ZnCoSe2 (space group I-42d), at 300 K by ML-r²SCAN+rVV10 -> κ_lat (c axis) 17.8 W/m-K